A fitted model's guesses for materials that may not exist.

ML-r2SCAN meta-GGA run on Cu6P2N (space group P4/mmm, No. 123) finished: smallest eigenvalue of the unscreened plasma frequency tensor = 3.9 eV
ML-r2SCAN meta-GGA run on Ge2Ni3CrAs4 (space group P-4m2, No. 115) finished: smallest eigenvalue of the unscreened plasma frequency tensor = 2.4 eV
ML-r2SCAN meta-GGA run on ZrSbAl (space group P-6m2, No. 187) finished: smallest eigenvalue of the unscreened plasma frequency tensor = 3.3 eV
ML-r²SCAN+rVV10 run on Sr4SiAg4GeAs6Au4 (space group P-6) finished: smallest eigenvalue of the unscreened plasma frequency tensor = 1.4 eV
ML-r2SCAN meta-GGA run on PtPd2Sb6 (space group Immm) finished: smallest eigenvalue of the unscreened plasma frequency tensor = 3.6 eV
ML-r2SCAN meta-GGA run on SrPt2P2 (space group P4/nmm) finished: smallest eigenvalue of the unscreened plasma frequency tensor = 2.5 eV
ML-r2SCAN meta-GGA run on BaPd2Ge (space group Pmmn) finished: smallest eigenvalue of the unscreened plasma frequency tensor = 1.0 eV
ML-r2SCAN meta-GGA run on V5W4Pd (space group P4/mmm) finished: smallest eigenvalue of the unscreened plasma frequency tensor = 3.3 eV
ML-r2SCAN meta-GGA run on Sc8Pb3PS4 (space group R-3m, No. 166) finished: smallest eigenvalue of the unscreened plasma frequency tensor = 2.5 eV
ML-r2SCAN meta-GGA run on Zr2CuGa2 (space group P4/mbm) finished: smallest eigenvalue of the unscreened plasma frequency tensor = 2.4 eV
ML-r2SCAN meta-GGA run on Zn2VCu3 (space group P4mm) finished: smallest eigenvalue of the unscreened plasma frequency tensor = 3.8 eV
ML-r2SCAN meta-GGA run on Ba5Pd4PtAu2 (space group P-6m2) finished: smallest eigenvalue of the unscreened plasma frequency tensor = 1.7 eV
ML-r2SCAN meta-GGA run on Ni2Pd4SnAs3 (space group P-4m2, No. 115) finished: smallest eigenvalue of the unscreened plasma frequency tensor = 3.9 eV
ML-r2SCAN meta-GGA run on La8Sn (space group I4/mmm) finished: smallest eigenvalue of the unscreened plasma frequency tensor = 3.2 eV
ML-r2SCAN meta-GGA run on Cr3Rh2AgIn3 (space group P-62m, No. 189) finished: smallest eigenvalue of the unscreened plasma frequency tensor = 2.6 eV
ML-r2SCAN meta-GGA run on Ti3Rh2Ni3 (space group C2/m, No. 12) finished: smallest eigenvalue of the unscreened plasma frequency tensor = 2.6 eV
ML-r2SCAN meta-GGA run on CaInGe (space group P-6m2, No. 187) finished: smallest eigenvalue of the unscreened plasma frequency tensor = 3.3 eV
ML-r2SCAN meta-GGA run on Ir7Al2Sn (space group I4/mmm) finished: smallest eigenvalue of the unscreened plasma frequency tensor = 2.7 eV
ML-r2SCAN meta-GGA run on Ta11AlSi6Ge (space group Amm2) finished: smallest eigenvalue of the unscreened plasma frequency tensor = 2.6 eV
ML-r2SCAN meta-GGA run on La2Ni4GaSi (space group P-3m1, No. 164) finished: smallest eigenvalue of the unscreened plasma frequency tensor = 3.0 eV
ML-r2SCAN meta-GGA run on AgHf (space group Pmmn) finished: smallest eigenvalue of the unscreened plasma frequency tensor = 3.2 eV
ML-r2SCAN meta-GGA run on Re3Pd3Ni2 (space group Immm, No. 71) finished: smallest eigenvalue of the unscreened plasma frequency tensor = 3.4 eV
ML-r2SCAN meta-GGA run on Y2Rh4Sn3 (space group Cmce, No. 64) finished: smallest eigenvalue of the unscreened plasma frequency tensor = 2.6 eV
ML-r2SCAN meta-GGA run on Ni2FeGa (space group I4/mmm, No. 139) finished: smallest eigenvalue of the unscreened plasma frequency tensor = 6.2 eV
ML-r2SCAN meta-GGA run on TaVCoNi (space group Pmmm, No. 47) finished: smallest eigenvalue of the unscreened plasma frequency tensor = 4.1 eV
ML-r2SCAN meta-GGA run on Ca6Ga2SiAg6Au6 (space group P-3m1, No. 164) finished: smallest eigenvalue of the unscreened plasma frequency tensor = 3.3 eV
ML-r2SCAN meta-GGA run on Mg4ZrPt15 (space group P4/mmm) finished: smallest eigenvalue of the unscreened plasma frequency tensor = 3.8 eV
ML-r2SCAN meta-GGA run on CaSi2Cr3 (space group P4/mmm, No. 123) finished: smallest eigenvalue of the unscreened plasma frequency tensor = 1.6 eV
ML-r2SCAN meta-GGA run on Ti7In3 (space group C2/m, No. 12) finished: smallest eigenvalue of the unscreened plasma frequency tensor = 1.5 eV
ML-r2SCAN meta-GGA run on Ti2Pd3ZnGe4 (space group P-4m2, No. 115) finished: smallest eigenvalue of the unscreened plasma frequency tensor = 1.9 eV
ML-r2SCAN meta-GGA run on ScMgNiSi2 (space group I-4m2) finished: smallest eigenvalue of the unscreened plasma frequency tensor = 3.5 eV
ML-r2SCAN meta-GGA run on Y2Ag4Zn3Ga (space group P-4m2) finished: smallest eigenvalue of the unscreened plasma frequency tensor = 4.3 eV